{"formula": "(10-1) Cu3Ir8Li4Nb7Sb4Sc3Sn6 surface", "sg": "P2, monoclinic", "xc": "ML-DFT (r2SCAN)", "ionization potential (IP) [eV]": 3.79}
{"formula": "a-SiYOx (Si:Y = 82:18)", "xc": "ML-hybrid DFT (HSE06)", "remark": "a learned potential made the glass", "estimated band gap including tail states [eV]": 5.98}
{"formula": "lutetium vanadium chromium oxide Lu4V3Cr3O16", "sg": "P-31c, trigonal", "xc": "ML-r²SCAN+U", "electron band mass [m0]": 6.0}
{"formula": "BaTi4O8", "sg": "P-1", "case": "neutral Ba vacancy, Ba-rich", "xc": "ML-r²SCAN+U", "ΔEf [eV]": 4.91}
{"formula": "SrPd5(11-21)/cubic ZnS(110) interface", "xc": "ML-r²SCAN+rVV10 with HSE06 band edges", "remark": "this method failed a lab check", "ΦBn [eV]": 1.60}
{"formula": "a-As–Sb–Se (16 at.% As, 21 at.% Sb and 63 at.% Se)", "xc": "ML-r²SCAN+rVV10", "remark": "a learned potential made the glass", "mass density ρm [g/cm^3]": 4.87}
{"formula": "B2GaN3", "sg": "Cmc21, orthorhombic", "xc": "ML-DFT (r2SCAN)", "ε_inf": 4.87}
{"formula": "titanium magnesium carbide Ti9Mg4C6", "sg": "P-3m1, trigonal", "case": "(0001) slab", "xc": "ML-DFT (r2SCAN)", "surface energy σ [J/m^2]": 0.75}
{"formula": "bismuth zinc oxide Bi6ZnO12", "sg": "R-3, rhombohedral", "xc": "ML-DFT (r2SCAN)", "incompressibility [GPa]": 103}
{"formula": "Y-Ir-Pd compound Y4Ir2Pd", "sg": "P3m1, trigonal", "case": "(0001) slab", "xc": "ML-DFT (r2SCAN)", "workfunction [eV]": 2.85}
{"formula": "a-SiO2/a-HfO2 interface with Ti–Zr oxide interlayer (cation ratio 50:50)", "xc": "ML-DFT (r2SCAN)", "remark": "a learned potential made the glass; this method failed a lab check; the HfO2 is largely crystalline", "Vth shift [V]": -0.059}
{"formula": "Ta dissolved in Ni at 850 K", "xc": "ML-DFT (r2SCAN)", "ΔG_seg at grain boundaries [eV]": -0.50}
{"formula": "Cr-Rh-Ir compound Cr5RhIr6", "sg": "Immm, orthorhombic", "xc": "ML-DFT (r2SCAN)", "plasma energy [eV]": 4.08}
{"formula": "lanthanum hafnium niobium oxide LaHfNbO5", "sg": "P21, monoclinic", "xc": "ML-hybrid DFT (HSE06)", "estimated VBM–CBM gap [eV]": 2.03}
{"formula": "Sb(0001) on fluorite-structured SrF2(110)", "xc": "ML-r²SCAN+rVV10 with HSE06 band edges", "ΦBn [eV]": 5.05}
{"formula": "Sr-Au-Bi compound Sr2Au9Bi", "sg": "R-3m, rhombohedral", "case": "(0001) slab", "xc": "ML-DFT (r2SCAN)", "workfunction [eV]": 3.95}
{"formula": "bilayer of Sr3Fe2O5Br2", "xc": "ML-r²SCAN+rVV10", "remark": "this method failed a lab check", "ideal work of separation [J/m^2]": 0.317}
{"formula": "a-Hf0.6Ga0.26Si0.14Ox", "xc": "ML-r²SCAN+rVV10", "remark": "a learned potential made the glass", "tensile modulus [GPa]": 126}
{"formula": "orthorhombic Gd2O5Ti", "case": "V_O", "xc": "ML-r²SCAN with HSE06 band edges", "remark": "further charges may be stable", "(0/1-) defect level above the top of the valence band [eV]": 4.76}
{"formula": "magnesium cobalt tungsten oxide Mg2CoWO6", "sg": "P21/c, monoclinic", "xc": "ML-r²SCAN+U", "remark": "without LO-TO splitting", "top zone-centre optical mode [cm⁻¹]": 834}
{"formula": "(100) Hg2O4Si surface", "sg": "Fd-3m, cubic", "xc": "ML-DFT (r2SCAN)", "ionization potential (IP) [eV]": 6.45}
{"formula": "Co–Zr–B amorphous alloy (83 at.% Co, 9 at.% Zr and 8 at.% B)", "xc": "ML-DFT (r2SCAN)", "remark": "a learned potential made the glass", "formation energy [eV/atom]": 0.02}
{"formula": "PdGa/BP(110) stack", "xc": "ML-DFT (r2SCAN)", "specific interface energy γi [J/m^2]": 1.84}
{"formula": "a-SiO2/a-HfO2 interface with Po–Dy oxide interlayer (cation ratio 75:25)", "xc": "ML-DFT (r2SCAN)", "remark": "a learned potential made the glass; this method failed a lab check; the HfO2 is largely crystalline", "Vth shift [V]": -0.785}